* Ni3Hf8Sn5 (space group P4/mmm), neutral Hf vacancy, Hf-rich: ML-r2SCAN formation enthalpy 1.16 eV
* CaO$_{8}$Zn$_{7}$ (space group Cm), neutral calcium-site vacancy, Ca-rich: ML-r2SCAN formation enthalpy 8.31 eV
* Co$_{2}$GaV (space group Fm$\bar{3}$m), neutral cobalt-site vacancy, Co-rich: ML-r2SCAN formation enthalpy 1.38 eV
* CsCl-type PdY, neutral palladium-site vacancy, Pd-rich: ML-r2SCAN formation enthalpy 1.87 eV
* AlB3C3 (space group C2/m), neutral Al vacancy, Al-rich: ML-r2SCAN formation enthalpy 4.11 eV
* Au$_{3}$La$_{2}$SnSr$_{4}$ (space group P$\bar{4}$m2), neutral lanthanum-site vacancy, La-rich: ML-r2SCAN formation enthalpy 1.48 eV
* Be$_{2}$Se$_{3}$Zn (space group P3$_{1}$), neutral selenium-site vacancy, Se-rich: ML-r2SCAN+rVV10 formation enthalpy 3.93 eV
* NaReO4 (space group I41/a), neutral O vacancy, O-rich: ML-r2SCAN+U formation enthalpy 4.13 eV
* Al$_{2}$Na$_{2}$S$_{6}$Si (space group Cc), neutral sulfur-site vacancy, S-rich: ML-r2SCAN+rVV10 formation enthalpy 2.80 eV
* P$_{2}$Sr$_{3}$ (space group P$\bar{3}$m1), neutral phosphorus-site vacancy, P-rich: ML-r2SCAN formation enthalpy 3.57 eV
* CaNi2As2 (space group I4/mmm), neutral Ca vacancy, Ca-rich: ML-r2SCAN formation enthalpy 3.17 eV
* V11Fe (space group Immm), neutral V vacancy, V-rich: ML-r2SCAN formation enthalpy 2.53 eV